Estimated by a model fitted to DFT

cubic CsAu(110) with an orthorhombic Sr₃GeO(001) overlayer
functional: ML-predicted r2SCAN+rVV10
work per unit area to separate the interface into two free surfaces: 0.66 J m⁻²

face-centered cubic Au(111) with a tetragonal TiAlN₂(110) [rock salt (100)] overlayer
functional: ML-predicted r2SCAN+rVV10
work per unit area to separate the interface into two free surfaces: 1.7 J m⁻²

hexagonal TaS₂(0001) with a NaCl-type TbAs(100) overlayer
functional: ML-predicted r2SCAN+rVV10
work per unit area to separate the interface into two free surfaces: 0.98 J m⁻²

cubic Ir(111) with a cubic YSb(100) overlayer
functional: ML-predicted r2SCAN+rVV10
work per unit area to separate the interface into two free surfaces: 2.82 J m⁻²

Fm-3m Cu(110) on Pnma BaCu2Se2(001)
functional: ML-predicted r2SCAN+rVV10
remark: this method failed a lab check: work of separation
work per unit area to separate the interface into two free surfaces: 2.18 J m⁻²

cubic HoTl(111) with a cubic LuS(100) overlayer
functional: ML-predicted r2SCAN+rVV10
work per unit area to separate the interface into two free surfaces: 1.36 J m⁻²

hexagonal Co(0001) with a cubic SrHg(111) overlayer
functional: ML-predicted r2SCAN+rVV10
work per unit area to separate the interface into two free surfaces: 2.09 J m⁻²

cubic TmAu(110) with a hexagonal Ru(0001) overlayer
functional: ML-predicted r2SCAN+rVV10
work per unit area to separate the interface into two free surfaces: 3.66 J m⁻²

P-3m1 Ac2O3(01-11) on P4/nmm TmOI(001)
functional: ML-predicted r2SCAN+rVV10
work per unit area to separate the interface into two free surfaces: 0.78 J m⁻²

Re(0001) on Li2CO3(001) (zabuyelite structure)
functional: ML-predicted r2SCAN+rVV10
remark: this method failed a lab check: a work of adhesion's change between two substrates
reversible work per unit area to separate the interface into two free surfaces: 0.42 J m⁻²

P213 PdGa(100) on P4/mbm RbAlF4(100)
functional: ML-predicted r2SCAN+rVV10
remark: this method failed a lab check: work of separation
work per unit area to separate the interface into two free surfaces: 0.36 J m⁻²

scheelite-type CaWO₄(001) with a bct In(110) overlayer
functional: ML-predicted r2SCAN+rVV10
remark: this method failed a lab check: work of separation
work per unit area to separate the interface into two free surfaces: 0.36 J m⁻²

cubic YIr₂(100) with an orthorhombic PtGe(001) overlayer
functional: ML-predicted r2SCAN+rVV10
work per unit area to separate the interface into two free surfaces: 3.2 J m⁻²

hexagonal SrPd₅(0001) with a hexagonal Re(0001) overlayer
functional: ML-predicted r2SCAN+rVV10
work per unit area to separate the interface into two free surfaces: 4.51 J m⁻²

Fm-3m Ag(110) on Im-3m Cs(100)
functional: ML-predicted r2SCAN+rVV10
work per unit area to separate the interface into two free surfaces: 0.93 J m⁻²

tetragonal Ba₂OTe(001) with an orthorhombic Ni₂Si(101) overlayer
functional: ML-predicted r2SCAN+rVV10
remark: this method failed a lab check: work of separation
work per unit area to separate the interface into two free surfaces: 1 J m⁻²